| Formula | Space group | Method | Imaginary part of the dielectric function at 633 nm |
|---|---|---|---|
| La4Ti7Ga4Pt | Ibam | ML-DFT (r2SCAN) | 22.3 |